Rough figures, taken from calculations and perturbed at random

Task: estimate the approximate HSE06 result for the 1NN complex of Cu at an interstitial site with substitutional Zr on the Hf site in monoclinic HfO2.
Answer: complex binding energy, Zr_Hf(0) + Cu_i(+1) → Zr_Hf–Cu_i(+1) 0.19 eV